Estimated by a model fitted to DFT

tetragonal TaAs (001)/fcc Cu (110) stack by ML-r²SCAN+rVV10 -> work of separation (WoS) 3.9 J m-2